Values estimated by a neural network for real and hypothetical materials (not simulated directly)

MgO₂H₂ (0001)/TiO₂ (110) (P4₂/mnm) junction
functional: ML-r2SCAN+rVV10 with HSE06 band edges
valence band discontinuity ΔEv (positive if higher in MgO₂H₂): 1.59 eV

hexagonal BN (0001)/CsAu (100) junction
functional: ML-r2SCAN+rVV10 with HSE06 band edges
valence band discontinuity ΔEv (positive if higher in BN): -2.24 eV

CaSO₄ (010)/PdSe₂ (001) junction
functional: ML-r2SCAN+rVV10 with HSE06 band edges
valence band discontinuity ΔEv (positive if higher in CaSO₄): -3.43 eV

LiCl (100)/trigonal SiO₂ (101̄0) junction
functional: ML-r2SCAN+rVV10 with HSE06 band edges
valence band discontinuity ΔEv (positive if higher in LiCl): 0.97 eV

SrCuAs (0001)/rhombohedral Al₂O₃ (0001) junction, coincidence cell 2
functional: ML-r2SCAN+rVV10 with HSE06 band edges
valence band discontinuity ΔEv (positive if higher in SrCuAs): 5.58 eV

BaSrTi₂O₆ (100) [perovskite (110)]/CuGaSe₂ (110) junction, coincidence cell 2
functional: ML-r2SCAN+rVV10 with HSE06 band edges
valence band discontinuity ΔEv (positive if higher in BaSrTi₂O₆): -2.90 eV

PbZrO₃ (001)/Ba₂HfS₄ (001) junction
functional: ML-r2SCAN+rVV10 with HSE06 band edges
valence band discontinuity ΔEv (positive if higher in PbZrO₃): -0.90 eV

RbF (100)/LaOF (001) junction
functional: ML-r2SCAN+rVV10 with HSE06 band edges
valence band discontinuity ΔEv (positive if higher in RbF): -2.89 eV

InAs (110)/BaMg₂P₂ (0001) junction
functional: ML-r2SCAN+rVV10 with HSE06 band edges
valence band discontinuity ΔEv (positive if higher in InAs): 0.44 eV

MgMoN₂ (0001)/GdNbO₄ (010) junction
functional: ML-r2SCAN+rVV10 with HSE06 band edges
remark: 4f levels left out
valence band discontinuity ΔEv (positive if higher in MgMoN₂): 4.94 eV

MgBr₂ (0001)/SrIn₂P₂ (101̄0) junction
functional: ML-r2SCAN+rVV10 with HSE06 band edges
valence band discontinuity ΔEv (positive if higher in MgBr₂): -5.07 eV

Cm AlGa3N4(010) [wurtzite (11-20)] on Pbam Ca2SnO4(010)
functional: ML-r2SCAN+rVV10 with HSE06 band edges
valence band discontinuity ΔEv (positive if higher in AlGa₃N₄): 1.36 eV